formula; space group; case; functional; remark; result
Y14In8Cu4Pd15Au7; P3m1; -; ML-r2SCAN meta-GGA; -; bulk modulus B_0 104 GPa
monolayer α-In2Se3 (octahedral In down) on TiN(110); -; -; ML-r²SCAN+rVV10; -; unrelaxed work of adhesion 3.06 J/m²
Mn4Co8Si3B; Pm-3m; -; ML-r2SCAN meta-GGA; -; bulk resistivity at room temperature 29.5 uOhm cm
amorphous Se0.43S0.22Ge0.21Te0.14; -; -; ML-r²SCAN+D3; a learned potential made the glass; E_form -0.12 eV per atom
Y3BiCl4O4; Pc; -; ML-r²SCAN+rVV10; -; estimated band gap E_g 4.32 eV
MgSnAs2; I-42d; interstitial magnesium diffusion, ion charge: 2, path: the easiest; ML-r²SCAN on a learned potential's paths; -; barrier height for migration 0.71 eV
Ba3Hf2Np2Zn2O13; Cm; -; ML-r2SCAN meta-GGA; -; hole mass 22.9 m₀
Tb6V2O9; C2/m; -; ML-HSE06 hybrid DFT; 4f levels left out; estimated band gap E_g 0.81 eV
orthorhombic Ta3N5(110) on top of trigonal HfS2(0001); -; -; ML-r²SCAN+rVV10 with HSE06 band edges; -; valence-band offset (film minus the substrate) 0.85 eV
amorphous Sn82Mg18 oxynitride with 19% N; -; -; ML-r²SCAN+rVV10; a learned potential made the glass; modulus of elasticity 123 GPa
Ti4Ge(PO4)6; R3; -; ML-HSE06 hybrid DFT; -; high-frequency dielectric constant 3.28
Y3AlVSe7; P63; -; ML-r2SCAN meta-GGA; without LO-TO splitting; top zone-centre optical mode 397 cm^-1
amorphous Se0.43S0.3Ge0.27; -; -; ML-r²SCAN+rVV10; a learned potential made the glass; modulus of elasticity 13.0 GPa
CaSr2Fe2O6; I4/mmm; temperature: 300 K; ML-r²SCAN+U; -; lattice thermal conductivity without isotope scattering 4.3 W/(m K)
amorphous Ge0.55S0.31Ga0.09As0.05; -; -; an ML model of a learned potential; -; mass density 4.19 g/cm^3
Ca2YRuO6; P3m1; -; ML-r2SCAN meta-GGA; -; hole mass 5.6 m₀
Ba2In2BPt; Pmc21; (110) surface; ML-r2SCAN meta-GGA; -; vacuum work function 2.58 eV
cubic SrF2(111) on top of fluorite CaF2(110); -; -; ML-r²SCAN+rVV10 with HSE06 band edges; -; valence-band offset (film minus the substrate) 0.05 eV
junction between β-Al0.5Ga1.5O3 and β-Al1.25In0.25Ga0.5O3 grown on β-Al0.25In0.25Ga1.5O3(010); -; -; an ML model of a dielectric-dependent hybrid+SOC; this method failed a lab check; conduction-band offset (second layer minus the first layer) 0.28 eV
amorphous Si12Ge67Te21; -; -; ML-HSE06 hybrid DFT; a learned potential made the glass; estimated bandgap energy with band tails omitted 1.43 eV
HfYN (100) surface; C2/m; -; ML-r2SCAN meta-GGA; -; vacuum work function 3.93 eV
amorphous Zr0.71Sr0.23Hf0.06O1.77; -; -; ML-r²SCAN+rVV10; a learned potential made the glass; modulus of elasticity 111 GPa
Li5Ca12Y6Ga10Au3; Pmmm; -; ML-r2SCAN meta-GGA; -; shear modulus G 27.8 GPa
La4Sb2AsP; P2/m; -; ML-r²SCAN+rVV10; -; estimated band gap E_g 0.00 eV
W(110)/rhenium diboride-type ReB2(11−20) stack; -; -; ML-r²SCAN+rVV10; this method failed a lab check; ideal work of separation (W_sep) 5.91 J/m²
Ag; -; dilute Cr solute; ML-r2SCAN meta-GGA; -; solution energy relative to the elemental solute 0.70 eV
Mg2SnGeN4; Pc; -; ML-HSE06 hybrid DFT; -; E_f -0.48 eV per atom
ZnInSbTe; Cc; -; an ML model of an optimally tuned hybrid with spin-orbit coupling; -; estimated band gap E_g 0.98 eV
tetragonal PtS(101)/cubic ScNiSb(110) interface; -; -; ML-r²SCAN+rVV10; this method failed a lab check; separation work 1.99 J/m²
amorphous Si60Y33Al7 oxynitride with 26% N; -; -; ML-r2SCAN meta-GGA; a learned potential made the glass; estimated E_gap (incl. tail states) 3.70 eV
Ta2SnS6 bilayer; -; -; ML-r²SCAN+rVV10; this method failed a lab check; interfacial work of separation 0.303 J/m²
CaMg2(SO4)3; P63/m; -; ML-r2SCAN meta-GGA; -; static ε_r 6.6